Estimated by a model fitted to DFT

4H-SiC, germanium-on-carbon substitution next to a native silicon interstitial (Ge_C–Siᵢ) by ML-HSE06 (remark: shallow levels aren't counted) -> transition level below conduction band (0/-1) 0.12 eV
monoclinic ordered Hf₀.₅Zr₀.₅O₂ (Pc), lanthanum-on-hafnium substitution next to interstitial nitrogen (La_Hf–Nᵢ), modeled as an ordered alloy by ML-HSE06 -> binding energy (positive if they attract) (La_Hf(0) + N_i(+3) → La_Hf–N_i(+3)) 0.84 eV
wurtzite GaN (P63mc), Si on Ga's site next to Ta on Ga's site by ML-predicted HSE06 (remark: shallow levels aren't counted) -> transition level above valence band (+2/+1) 2.5 eV
diamond cubic Si (Fd3̄m), lanthanum on a lattice site next to interstitial sodium (La_Si–Naᵢ) by ML-predicted HSE06 -> binding energy (positive if they attract) (La_Si(0) + Na_i(+1) → La_Si–Na_i(+1)) 0.45 eV
monoclinic HfO₂ (P2₁/c), boron-on-hafnium substitution next to a tin-on-hafnium substitution (B_Hf–Sn_Hf) by surrogate HSE06 (remark: shallow levels aren't counted) -> transition level above valence band (-1/-3) 4.4 eV
Al2O3 (C2/m), I migration by the interstitial mechanism, θ-phase, charge -1 by estimated r2SCAN -> migration barrier 1.02 eV
α-quartz GeO₂ (P3₁21), calcium-on-germanium substitution next to a magnesium-on-germanium substitution (Ca_Ge–Mg_Ge) by ML-estimated HSE06 (remark: shallow levels aren't counted) -> transition level above valence band (-3/-4) 4.69 eV
baddeleyite (ZrO₂), vacancy on the oxygen sublattice next to interstitial cobalt (V_O–Coᵢ) by surrogate HSE06 (remark: shallow levels aren't counted) -> transition level above valence band (0/-1) 4.66 eV
h-BN, carbon-on-nitrogen substitution next to a zirconium-on-boron substitution (C_N–Zr_B) by ML-predicted HSE06 -> binding energy (positive if they attract) (C_N(-1) + Zr_B(0) → C_N–Zr_B(-1)) 0.49 eV
diamond-cubic Ge, gallium on a lattice site next to interstitial manganese (Ga_Ge–Mnᵢ) by surrogate HSE06 -> binding energy (positive if they attract) (Ga_Ge(-1) + Mn_i(+2) → Ga_Ge–Mn_i(+1)) 0.83 eV
orthorhombic Si₂N₂O (Cmc2₁), cadmium-on-silicon substitution next to an indium-on-silicon substitution (Cd_Si–In_Si) by estimated HSE06 -> binding energy (positive if they attract) (between neutral defects) 0.63 eV
wurtzite ZnO, chlorine-on-oxygen substitution next to a native zinc interstitial (Cl_O–Znᵢ) by ML-estimated HSE06 -> binding energy (positive if they attract) (between neutral defects) -0.62 eV